# A fitted model's guesses for materials that may not exist

[ML-r²SCAN+rVV10] OsLaSi (001) surface in P4/nmm, #129: workfunction = 2.37 eV
[ML-r2SCAN] In2SiO5 in Pbcm, #57, temperature: 300: κL (avg., isotopically pure, 300 K, r2SCAN-BTE) = 7.0 W m⁻¹ K⁻¹
[ML-r2SCAN] Al2O3–crystalline TcPbC2 interface (remark: a learned potential made the glass): work per unit area to separate the interface without relaxation = 0.61 J m⁻²
[ML-r²SCAN+rVV10] F-43m ZnS (110) covered by R-3m Bi4Te3 (10-14) (remark: this method failed a lab check): work per unit area to separate the interface into two free surfaces = 0.32 J m⁻²